Throughout this document, values are a machine-learned model's estimates of what the named functional would produce, not calculations or measurements. Some random noise has been added.

ML-hybrid DFT (HSE06) predicts the binding energy (positive if they attract) (between neutral defects) for a P dopant on a Sb site complexed with the Cl interstitial (P_{Sb}–Cl_{i}) in GaSb-I to be about 0.3 eV.
The E_bind (energy cost of separating the pair) for neutral pair from neutral constituents obtained with ML-hybrid DFT (HSE06) for Au in an interstitial position next to Re at the Zn position in zinc-blende ZnTe is 1.7 eV.
The short answer is that the ML-hybrid DFT (HSE06) binding energy of the complex (isolated defects minus complex) for neutral pair from neutral constituents for the (Ag$_{\mathrm{i}}$ + H$_{\mathrm{i}}$) complex in cubic Sc$_{2}$O$_{3}$ (Ia$\bar{3}$, no. 206) is about 0.9 eV.
For a system consisting of a defect pair of an interstitial aluminum atom and a bismuth atom occupying an indium lattice site in CuAu-I ordered In0.5Ga0.5As (an ordered alloy), the ML-hybrid DFT (HSE06) E_b (neutral defects, > 0 is attractive) is about 0.73 eV.
For a system consisting of a lithium interstitial neighboring an iron interstitial in h-BN (P6_3/mmc, #194), the ML-hybrid DFT (HSE06) complex binding energy (neutral defects, positive = bound) is 2.1 eV.
The ML-hybrid DFT (HSE06) prediction for the binding energy of the complex for neutral defects (> 0 is attractive) of a vacancy of As next to Cu on B's site in zinc-blende BAs is about 2.3 eV.
Method: ML-hybrid DFT (HSE06); property: binding energy (positive if they attract) (between neutral defects); structure: Mn on Sn's site next to interstitial Cl in rutile SnO2 (P42/mnm); value: 1.9 eV.
Property: association energy for neutral defects (isolated defects minus complex); system: interstitial Cu next to interstitial Hf in zinc-blende AlAs (F-43m); ML-hybrid DFT (HSE06) value: about 0.8 eV.
As for Co at the Ti position adjacent to Cl at an interstitial site in rutile titanium dioxide (P4_2/mnm, no. 136), the Eb for neutral defects (positive = bound) with ML-hybrid DFT (HSE06) comes out at 1.4 eV.
Note on Ge on Zn's site next to O on Se's site in zinc-blende ZnSe (F-43m): E_b (neutral defects, isolated defects minus complex) with ML-hybrid DFT (HSE06) is about 1.7 eV.
Using ML-hybrid DFT (HSE06), we find that the binding energy E_b for neutral defects (positive = bound) for F on Sb's site next to interstitial Cr in zinc-blende GaSb (F-43m) is 2.2 eV.
ML-hybrid DFT (HSE06) | an O monovacancy next to a Sr-for-La substitution in hexagonal lanthanum(III) oxide | binding energy (isolated defects minus complex) for neutral defects | 3.9 eV
Result for C_Sb–Ta_Ga in zincblende GaSb (No. 216), ML-hybrid DFT (HSE06) level, association energy (> 0 is attractive) for neutral pair from neutral constituents: about 1.7 eV.
The ML-hybrid DFT (HSE06) functional places the binding energy Eb for neutral pair from neutral constituents (positive = bound) for Pt on B's site next to interstitial Na in cubic BAs (F-43m) at 0.9 eV.
The table lists the ML-hybrid DFT (HSE06) association energy (energy released on pairing, with all species neutral) for a pair of adjacent defects in MoSe₂ monolayer comprising vanadium on the Mo sublattice and S at a site normally held by Se as 0.3 eV.
